Estimated by a model fitted to DFT

When YSi (001) [Cmcm] grown on InGaO3 (11-20) [P63/mmc] is calculated with ML-predicted r²SCAN+rVV10 (remark: this method failed a lab check: work of separation), the work of separation is 2.37 J/m². When Au (001) in contact with W-terminated W2B (001) is calculated with ML-predicted r²SCAN+rVV10 (remark: this method has passed no lab check, and failed one on pairs that react), the work of separation is 4.05 J/m². We ran ML-predicted r²SCAN+rVV10 on CaCd2P2 (10-11) [P-3m1] grown on MgSiAs2 (001) [I-42d] and found that its work of separation is 0.66 J/m². When K (110) [Im-3m] grown on MoP (0001) [P-6m2] is calculated with ML-predicted r²SCAN+rVV10, the work of separation is 1.59 J/m². We ran ML-predicted r²SCAN+rVV10 on TbMg (110) [Pm-3m] grown on InGaN2 (100) [Pmc21] [wurtzite (11-20)] (remark: this method failed a lab check: work of separation) and found that its work of separation is 2.63 J/m². We ran ML-predicted r²SCAN+rVV10 on InGaP2 (100) [P-4m2] [zincblende (110)] grown on CaCN2 (11-20) [R-3m] and found that its work of separation is 0.9 J/m². When Zr5Ge3 (0001) [P63/mcm] grown on La2O2Te (101) [I4/mmm] is calculated with ML-predicted r²SCAN+rVV10 (remark: this method failed a lab check: work of separation), the work of separation is 1.65 J/m². When YSe (100) [Fm-3m] grown on LiI (100) [Fm-3m] is calculated with ML-predicted r²SCAN+rVV10 (remark: this method failed a lab check: work of separation), the work of separation is 0.78 J/m². We ran ML-predicted r²SCAN+rVV10 on Pm-3m Ti3AlN(110) on Fd-3m YIr2(100) and found that its work of separation is 4.49 J/m². We ran ML-predicted r²SCAN+rVV10 on La (0001) [P63/mmc] grown on Ag2GeS3 (010) [Cmc21] (remark: this method failed a lab check: work of separation) and found that its work of separation is 2.73 J/m². We ran ML-predicted r²SCAN+rVV10 on P-31c Ti3O(0001) on R-3m PdCoO2(0001) and found that its work of separation is 7.8 J/m². When MoP (10-11) [P-6m2] grown on TaRu (110) [P4/mmm] is calculated with ML-predicted r²SCAN+rVV10, the work of separation is 4.72 J/m². We ran ML-predicted r²SCAN+rVV10 on La (001) in contact with Mo2C (110) (remark: this method has passed no lab check, and failed one on pairs that react) and found that its work of separation is 3.13 J/m². When CdSe (10-10) [P63mc] grown on Bi2O2Se (101) [I4/mmm] is calculated with ML-predicted r²SCAN+rVV10, the work of separation is 0.46 J/m². We ran ML-predicted r²SCAN+rVV10 on YB2 (10-11) [P6/mmm] grown on CuSe2 (010) [Pnnm] and found that its work of separation is 2.41 J/m². When P4/mmm SrNb4O6(001) on Pnma TiB(001) is calculated with ML-predicted r²SCAN+rVV10, the work of separation is 2.92 J/m².